Machine-learning estimates, not calculations

At the ML-estimated HSE06 level, the complex formed by an iron-on-zirconium substitution and a vacant oxygen site in baddeleyite (zirconia) shows an association energy (positive if bound) for Fe_Zr^{2-} + Va_O^{0} ⇌ (Fe_Zr–Va_O)^{2-} of 0.55 eV.

At the surrogate HSE06 level, Sr on Hf's site next to interstitial Mn in monoclinic HfO2 (P21/c) (remark: shallow levels aren't counted) shows a transition level ε(0/−) measured from the VBM of 3.24 eV.

At the surrogate HSE06 level, the complex formed by a phosphorus-on-carbon substitution and a sulfur-on-carbon substitution in zinc-blende silicon carbide shows an association energy (positive if bound) for neutral pair from neutral constituents of -0.42 eV.

According to ML-estimated HSE06, the complex formed by an arsenic-on-zirconium substitution and cobalt in an interstitial position in HZO (HfZrO4) (No. 7) (alloy in an ordered configuration) has an association energy (positive if bound) for As_Zr^{3-} + Co_i^{-} ⇌ (As_Zr–Co_i)^{4-} of 0.9 eV.